Machine-learning estimates, not calculations

With estimated r²SCAN+rVV10, we obtain for Cmcm YGe3(010) on Fm-3m CaS(100) (remark: this method failed a lab check: work of separation) a W_sep of 1.48 J/m2.
With estimated r²SCAN+rVV10, we obtain for P63/m Nb3S4(11-20) on Fm-3m Al(110) a W_sep of 0.97 J/m2.
Calculations on orthorhombic SrZrO3(010) on top of cubic MgAl2O4(100) with estimated r²SCAN+rVV10 yield a W_sep of 2.41 J/m2.
With estimated r²SCAN+rVV10, we obtain for P4/mmm MnIr(110) on I4/m Zr5Te4(100) a W_sep of 2.31 J/m2.
Calculations on cubic YPt3(111) on top of hexagonal Na3As(10-10) with estimated r²SCAN+rVV10 (remark: this method failed a lab check: work of separation) yield a W_sep of 1.27 J/m2.
With estimated r²SCAN+rVV10, we obtain for L12 Ni3Si(111) on top of rhombohedral Bi2Te2S(0001) (remark: this method failed a lab check: work of separation) a W_sep of 1.06 J/m2.
With estimated r²SCAN+rVV10, we obtain for bcc Cr(100) on top of L12 VIr3(100) a W_sep of 4.81 J/m2.
With estimated r²SCAN+rVV10, we obtain for I4/mmm TiGa3(112) on R-3m GeSb2Te4(0001) (remark: this method failed a lab check: work of separation) a W_sep of 0.78 J/m2.
With estimated r²SCAN+rVV10, we obtain for Cmcm ScGe(001) on I4/mcm CoSn2(110) a W_sep of 1.88 J/m2.
Calculations on tetragonal FeNi(101) on top of cubic Nb3Sn(111) with estimated r²SCAN+rVV10 yield a W_sep of 3.49 J/m2.
Calculations on Ag(111) on HfGeO4(112) (scheelite structure) with estimated r²SCAN+rVV10 (remark: this method failed a lab check: a work of adhesion's change between two substrates) yield a W_sep of 1.13 J/m2.
Calculations on tetragonal NbTe4(100) on top of trigonal AgScSe2(0001) with estimated r²SCAN+rVV10 (remark: this method failed a lab check: work of separation) yield a W_sep of 0.8 J/m2.
Calculations on Ru(0001) on Ni2Si(210) (Co2Si structure) with estimated r²SCAN+rVV10 (remark: this method has passed no lab check, and failed one on pairs that react) yield a W_sep of 4.52 J/m2.
With estimated r²SCAN+rVV10, we obtain for rutile IrO2(101) on top of hexagonal K3Sb(0001) (remark: this method failed a lab check: work of separation) a W_sep of 1.04 J/m2.
Calculations on P-3m1 ZrTe2(0001) on P21/c Ba3As14(010) with estimated r²SCAN+rVV10 (remark: this method failed a lab check: work of separation) yield a W_sep of 0.25 J/m2.
With estimated r²SCAN+rVV10, we obtain for Cu(111) in contact with Ta-terminated CuAl2-structured Ta2B(001) (remark: this method has passed no lab check, and failed one on pairs that react) a W_sep of 4.12 J/m2.